Machine-learning estimates, not calculations

[ML-predicted r2SCAN] diamond-cubic Si, Sb hopping between interstitial positions, singly negative: migration barrier = 0.97 eV
[ML-predicted r2SCAN] fluorite-type CaF2, vacancy-mediated Ge diffusion on the Ca sublattice, net charge 0: migration barrier = 2.02 eV